Approximate values: calculated results with some random noise added.

Approximate HSE06 puts the double acceptor level (1−/2−) above Ev for substitutional C on the O site next to substitutional Ti on the Al site (C(O)–Ti(Al)) in alpha-Al2O3 (R-3c) at 6.6 eV.
In the case of substitutional N on the Se site next to substitutional N on the Se site (N(Se)–N(Se)) in 2H-WSe2, the association energy (Fermi level at the valence band maximum, isolated defects minus complex) from approximate HSE06 is about 0.66 eV.
For substitutional Ba on the Hf site next to substitutional Ba on the Hf site (Ba(Hf)–Ba(Hf)) in monoclinic HfO2 (remark: Ba_Hf–Ba_Hf(-2) has rearranged away from the named sites), we find the approximate HSE06 transition level (2−/4−) below Ec to be about 3.43 eV.
We report the approximate r2SCAN lowest calculated energy vs. the NN pair (charge 0, separation 3.73 Å) for substitutional Mg on the Ga site next to substitutional O on the N site (Mg(Ga)–O(N)) in GaN as about 0.58 eV.
The entry for a WTe2/WTeS heterobilayer (remark: this method failed a lab check: barrier for holes) records the approximate r2SCAN+rVV10 with HSE06 band edges valence band lineup (WTeS measured from WTe2) as -1.21 eV.
Approximate r2SCAN | Tl_Ge or Tl_Si at the Si0.5Ge0.5/Si(110) interface (1.19×10¹⁴ cm⁻²) (remark: the alloy is an ordered stand-in) | segregation energy from bulk Si | -0.11 eV
With approximate r2SCAN, the donor level (1+/0) above Ev for C on Si's site next to O on C's site in 4H-SiC (P63mc) is 2.3 eV.
Approximate HSE06 association energy (neutral defects, isolated defects minus complex) for Ga on Mg's site next to interstitial H in MgO (Fm-3m): about 2.95 eV.
The short answer is that the approximate r2SCAN+rVV10 with HSE06 band edges valence band lineup (MoTe2 measured from BAs) for P63/mmc MoTe2(0001) on F-43m BAs(111)B is about -0.24 eV.
The association energy (Fermi level at the valence band maximum, isolated defects minus complex) for substitutional B on the Si site next to substitutional S on the C site (B(Si)–S(C)) in 4H-SiC, according to approximate HSE06, is about 1.89 eV.
Modelling YSb on Ge(001) (remark: this method failed its lab check) with approximate r2SCAN with HSE06 band edges, one finds that the Schottky barrier to the valence band is about -0.02 eV.
As for the B-on-Si defect in atomic layer 3 (site 2, next to 4 Si atoms) of the Si/amorphous Ni0.50Si0.50 junction, sample 3, the segregation energy relative to the bulk with approximate HSE06 + spin-orbit coupling comes out at -0.41 eV.
For a system consisting of In substituting for Al or Ga at the AlN/GaN(0001) interface (2.85×10¹⁴ cm⁻²), the approximate HSE06 interface segregation energy with respect to a bulk-like site in GaN is about -0.15 eV.
The Gibbs free energy of grain boundary segregation obtained with approximate r2SCAN for Mn in Ru at 600 K is about -0.16 eV.
Note that the approximate HSE06 metastable double donor level (2+/1+) below Ec for substitutional Mg on the Si site next to substitutional Sn on the Si site (Mg(Si)–Sn(Si)) in quartz (SiO2) (P3_221) (remark: the host may rearrange around Mg_Si–Sn_Si(+2)) is about 7.41 eV.
For a system consisting of a BiTeI/MoxW1−xS2 (x = 0.75) heterobilayer, the approximate r2SCAN+rVV10 with HSE06 band edges conduction band lineup (BiTeI measured from Mo0.75W0.25S2) is -0.97 eV.
